Surrogate-model predictions

compound; functional; remark; work of separation [J/m²]
hexagonal LiPd(0001) grown on body-centered tetragonal In(110); ML-r²SCAN+rVV10; -; 2.3
rhombohedral LaCuO3(10-14) grown on double perovskite Ca3WO6(010); ML-r²SCAN+rVV10; this method failed a lab check: work of separation; 2.4
cubic TaN(100) grown on cubic Mg3NF3(100); ML-r²SCAN+rVV10; this method failed a lab check: work of separation; 1.5
spinel ZnRh2O4(110) grown on pyrite-type PtAs2(110); ML-r²SCAN+rVV10; -; 2.5